# Values estimated by a neural network for materials that may not exist (not simulated directly)

Calculations on MnNb on amorphous SiO2 with ML-r2SCAN (remark: a learned potential made the glass; this method failed a lab check) yield a metal gate effective work function of 3.98 eV. With ML-r2SCAN+rVV10 with HSE06 band edges, we obtain for Ti2AlN(0001) (P63/mmc) on a CaS(100) (Fm-3m) substrate (remark: this method failed a lab check) an n-type SBH of 0.11 eV. Calculations on PbScIn5Co(BO3)8 [R3] with ML-r2SCAN yield a formation energy of -2.29 eV atom⁻¹. Calculations on an orthorhombic LaRh3GaB(010) slab [#63] with ML-PBEsol yield a vacuum work function of 3.41 eV. Calculations on cubic TiSi3Ge12Te8Se24 [#215] with ML-PBEsol (remark: without LO-TO splitting) yield a maximum zone-center phonon frequency (no LO-TO splitting) of 404 cm-1. Calculations on orthorhombic IrAsTe [#46] with ML-r2SCAN yield a static dielectric constant κ of 23.2. With ML-HSE06 + spin-orbit coupling, we obtain for GaSb/CdS0.625Se0.375 on In0.75Al0.25As(001) (remark: this method failed a lab check) a valence band lineup (GaSb measured from CdS0.625Se0.375) of 1.81 eV. Calculations on a F atom occupying an O lattice site (FO) in Sr2MgGe2O7 melilite (in the growth that favours it most) with ML-r2SCAN with HSE06 band edges (remark: further charges may be stable) yield a ΔH_f (E_F = E_VBM + E_g/2) of 0.61 eV. With ML-r2SCAN+rVV10 with HSE06 band edges, we obtain for AgCl(100) (Fm-3m)/Sb2Te2Se(0001) (R-3m) a valence band lineup (AgCl measured from Sb2Te2Se) of -0.79 eV. With ML-r2SCAN and r2SCAN+rVV10, we obtain for monoclinic SrLi3PO6 [#13] a static dielectric constant κ of 7.7. With an ML model of the study of a defect (r2SCAN, against HSE06's band edges), we obtain for H in an interstitial position (H_i) in tetragonal ordered Cd0.75Zn0.25Te [#121] (remark: further charges may be stable) a defect formation energy at mid-gap under the most favorable growth conditions of 1.98 eV. With ML-r2SCAN, we obtain for LaCu2 on InGaP2(001) an interface energy per unit area of -1.61 J/m2. With ML-r2SCAN, we obtain for hexagonal Mg2RhSi [#194] a compression modulus of 103 GPa. With ML-r2SCAN, we obtain for the Rh impurity in Cu at T = 550 K a grain-boundary segregation free energy ΔG_seg of -0.13 eV. Calculations on a-(WO3)0.63(B2O3)0.288(P2O5)0.082 with ML-r2SCAN+rVV10 (remark: a learned potential made the glass) yield a dens. of 4.09 g/cm3. Calculations on trigonal Ca6SeS2Br6 [#164] with ML-r2SCAN yield a Tr(κ_L)/3 of the isotopically pure material at 300 K (BTE, r2SCAN functional) of 2.22 W/(m·K). With ML-r2SCAN, we obtain for a neutral Te-site vacancy (VTe) in monoclinic NiPd2Te4 [#12] (Te-rich) a ΔE_f of 1.11 eV. With ML-r2SCAN with hybrid band edges, we obtain for amorphous Si0.8Tm0.2O1.9 on GaN (remark: a learned potential made the glass; this method failed a lab check; 4f levels left out) a conduction band lineup (Si0.8Tm0.2O1.9 measured from GaN) of 3.56 eV. Calculations on single-layer GaS/VSe2 with ML-r2SCAN+rVV10 with HSE06 band edges (remark: this method failed a lab check) yield an n-type SBH of 1.58 eV. Calculations on triclinic Sr2Ac2SiNi2Se8 [#2] with ML-r2SCAN+rVV10 yield a G of 24.3 GPa. Calculations on Bi2MgO6(101) (P42/mnm)/SrGa4O7(100) (C2/c), fit 2 with ML-r2SCAN+rVV10 with HSE06 band edges yield a valence band lineup (Bi2MgO6 measured from SrGa4O7) of -0.29 eV. Calculations on trigonal Ba8Ca7BeAg16As16 [#164] with ML-r2SCAN yield a compression modulus of 56 GPa. Calculations on a cubic HfRhCu2(111) slab [#216] with ML-r2SCAN+rVV10 yield a surface formation energy of 2.15 J/m2. Calculations on Sr3MnHf2O9 [P-3m1] with ML-r2SCAN+U and HSE06 yield a static dielectric constant κ of 32.0.